# Output of a DFT surrogate for possibly hypothetical materials

With ML-r2SCAN meta-GGA, we obtain for Nb2Fe2MoW in P63/mmc an intraband plasma frequency of 2.44 eV. Calculations on FMg<sub>2</sub>Ga<sub>3</sub> in Cmcm with ML-r2SCAN meta-GGA yield an intraband plasma frequency of 5.03 eV. Calculations on Sc2Pt in Pnma with ML-r2SCAN meta-GGA yield an intraband plasma frequency of 2.16 eV. With ML-r2SCAN meta-GGA, we obtain for ZrTiSe<sub>3</sub> in C2/m an intraband plasma frequency of 1.92 eV. Calculations on Li<sub>2</sub>Pd<sub>6</sub>SO in P2<sub>1</sub> with ML-r2SCAN meta-GGA yield an intraband plasma frequency of 2.40 eV. With ML-r2SCAN meta-GGA, we obtain for RhB<sub>2</sub> in P-43m an intraband plasma frequency of 5.00 eV. Calculations on LaPdSiH in P-6m2 with ML-r2SCAN meta-GGA yield an intraband plasma frequency of 3.91 eV. With ML-r2SCAN meta-GGA, we obtain for WNi9Ga2 in P4/mmm an intraband plasma frequency of 2.08 eV.